Estimated by a model fitted to DFT

1. trigonal SrMg2Sb2(10-11)/hexagonal InN(10-10) junction: ML-estimated r2SCAN+rVV10 work of separation 1.24 J/m²
2. orthorhombic ScSi(010)/orthorhombic BaCl2(001) junction: ML-estimated r2SCAN+rVV10 (remark: this method failed a lab check: work of separation) work of separation 0.66 J/m²
3. B2 HoMg(100)/trigonal SrZn2As2(10-11) junction: ML-estimated r2SCAN+rVV10 (remark: this method failed a lab check: work of separation) work of separation 1.73 J/m²
4. hexagonal WC(10-10)/tetragonal TaO2(100) junction: ML-estimated r2SCAN+rVV10 work of separation 2.14 J/m²
5. cubic YSb(100)/orthorhombic FeAl3Si2(001) junction: ML-estimated r2SCAN+rVV10 work of separation 1.65 J/m²
6. orthorhombic Ti6Ge5(010)/orthorhombic GeSe(001) junction: ML-estimated r2SCAN+rVV10 (remark: this method failed a lab check: work of separation) work of separation 1.39 J/m²
7. rhombohedral CsGeI3(11-20)/cubic TiCoSb(110) junction: ML-estimated r2SCAN+rVV10 work of separation 1.32 J/m²
8. cubic SiC2N4(100)/trirutile MgTa2O6(100) junction: ML-estimated r2SCAN+rVV10 work of separation 2.12 J/m²
9. tetragonal Tb2O2Te(103)/cubic InP(110) junction: ML-estimated r2SCAN+rVV10 work of separation 0.69 J/m²
10. rhombohedral LiPb(11-20)/antifluorite K2Te(111) junction: ML-estimated r2SCAN+rVV10 (remark: this method failed a lab check: work of separation) work of separation 0.36 J/m²
11. P63/mmc BN(0001) on Pmna PdP2O6(010): ML-estimated r2SCAN+rVV10 work of separation 0.31 J/m²
12. orthorhombic Cu2GeTe3(121)/NaTl-type LiGa(110) junction: ML-estimated r2SCAN+rVV10 work of separation 1.29 J/m²